Machine-learning estimates, not calculations

Q: What does ML-predicted HSE give for the Ga_C–Vac_C pair in 4H-silicon carbide (space group P63mc)?
A: The E_bind (Ga_C^{-1} + Vac_C^{+2} ⇌ (Ga_C–Vac_C)^{+1}, positive if bound) is 2.1 eV.

Q: What does ML-predicted HSE give for the F_O–Sr_Ge pair in rutile germania?
A: The E_bind (F_O^{+1} + Sr_Ge^{+1} ⇌ (F_O–Sr_Ge)^{+2}, positive if bound) is 0.68 eV.

Task: estimate the surrogate HSE result for the Li_Zr–Vac_Hf pair in ordered Hf0.5Zr0.5O2 (space group Pc) (ordered alloy).
Answer: E_bind (Li_Zr^{-3} + Vac_Hf^{-1} ⇌ (Li_Zr–Vac_Hf)^{-4}, positive if bound) 0.42 eV

Q: What does surrogate HSE give for the Br_N–Si_Ga pair in gallium nitride?
A: The E_bind (neutral defects, positive if bound) is 0.16 eV.

Q: What does ML-HSE give for the Ag_Zn–Ge_Zn pair in zinc oxide?
A: The E_bind (Fermi energy at mid-gap, positive if bound) is 1.13 eV.

Task: estimate the surrogate HSE result for the Se_O–Ta_Sr pair in tetragonal STO (space group I4/mcm).
Answer: E_bind (neutral defects, positive if bound) 0.4 eV

Q: What does surrogate HSE give for the N_Se–F_i pair in 2H-tungsten diselenide (space group P63/mmc)?
A: The E_bind (neutral defects, positive if bound) is 0.3 eV.

Q: What does surrogate HSE give for the C_N–N_i pair in aluminum nitride?
A: The E_bind (C_N^{+1} + N_i^{+1} ⇌ (C_N–N_i)^{+2}, positive if bound) is 3.13 eV.

Q: What does surrogate HSE give for the In_Hf–Na_Hf pair in monoclinic hafnia (space group P21/c)?
A: The E_bind (neutral defects, positive if bound) is 0.86 eV.

Task: estimate the ML-estimated HSE result for the Nb_Al–Zr_Al pair in theta-aluminum oxide (space group C2/m).
Answer: E_bind (Fermi energy at mid-gap, positive if bound) -0.3 eV

Q: What does ML-estimated HSE give for the Ga_Si–Sr_Si pair in beta-silicon nitride (space group P63/m)?
A: The E_bind (Ga_Si^{-1} + Sr_Si^{0} ⇌ (Ga_Si–Sr_Si)^{-1}, positive if bound) is 0.33 eV.

Task: estimate the surrogate HSE result for the N_Si–Na_i pair in silicon.
Answer: E_bind (Fermi energy at mid-gap, positive if bound) 0.8 eV

Q: What does ML-predicted HSE give for Al on Ga's site next to interstitial Ni in β-Ga2O3 (space group C2/m)?
A: The E_bind (Al_Ga^{0} + Ni_i^{+1} ⇌ (Al_Ga–Ni_i)^{+1}, positive if bound) is -0.02 eV.

Task: estimate the ML-predicted HSE result for the Fe_B–Ti_B pair in boron nitride (space group F-43m).
Answer: E_bind (Fe_B^{0} + Ti_B^{+1} ⇌ (Fe_B–Ti_B)^{+1}, positive if bound) 0.39 eV

Task: estimate the estimated HSE result for the Fe_Ti–Zr_Ti pair in anatase (titanium dioxide).
Answer: E_bind (Fe_Ti^{0} + Zr_Ti^{0} ⇌ (Fe_Ti–Zr_Ti)^{0}, positive if bound) 0.05 eV

Task: estimate the estimated HSE result for C on Ga's site next to Si on Ga's site in zinc-blende GaAs (space group F-43m).
Answer: E_bind (C_Ga^{+1} + Si_Ga^{+1} ⇌ (C_Ga–Si_Ga)^{+2}, positive if bound) -0.2 eV